Task: estimate the ML-DFT-r2SCAN result for Zn8Nb3Hf [Fm-3m].
Answer: negative of the ratio of the real to the imaginary part of the permittivity at 633 nm 0.07